Machine-learning estimates, not calculations

surrogate r2SCAN+rVV10 predicts that I4/mmm In(001) on I4/m Zr5Te4(100) has a work of separation of 1.1 J m⁻². surrogate r2SCAN+rVV10 predicts that fcc copper(100) on titanium disilicide (111) [Fddd] has a work of separation of 2.89 J m⁻². surrogate r2SCAN+rVV10 gives P-3m1 Sc2C(0001) on R-3c Ga2O3(0001) (remark: this method failed a lab check: work of separation) a work of separation of 2.8 J m⁻². surrogate r2SCAN+rVV10 predicts that P63/mmc Be(0001) on P-6m2 WN(10-10) has a work of separation of 1.91 J m⁻². surrogate r2SCAN+rVV10 predicts that CsCl-type LiTl(100) on monoclinic Cu$_{2}$SiSe$_{3}$(010) (remark: this method failed a lab check: work of separation) has a work of separation of 1.29 J m⁻². surrogate r2SCAN+rVV10 predicts that Pm-3m KZnF3(100) on F-43m CdS(100) has a work of separation of 0.92 J m⁻². surrogate r2SCAN+rVV10 gives cubic Co$_{2}$MnGa(100) on tetragonal barium tritelluride (001) (remark: this method failed a lab check: work of separation) a work of separation of 2.27 J m⁻². surrogate r2SCAN+rVV10 predicts that Fddd RuGa2(001) on P63/mmc LaSeF(0001) has a work of separation of 0.97 J m⁻². surrogate r2SCAN+rVV10 predicts that hexagonal BaAgSb(0001) on trigonal Ho$_{2}$O$_{2}$Se(0001) has a work of separation of 0.35 J m⁻². surrogate r2SCAN+rVV10 gives Y(0001) on V-ended VB2(0001) (aluminium diboride structure) (remark: this method has passed no lab check, and failed one on pairs that react) a work of separation of 3.28 J m⁻². surrogate r2SCAN+rVV10 gives anti-ThCr2Si2-type Gd$_{2}$BiO$_{2}$(101) on orthorhombic Pd$_{3}$S(001) a work of separation of 1.94 J m⁻². surrogate r2SCAN+rVV10 gives hexagonal chromium aluminum carbide (10-10) on rhombohedral AgScO$_{2}$(0001) (remark: this method failed a lab check: work of separation) a work of separation of 2.09 J m⁻².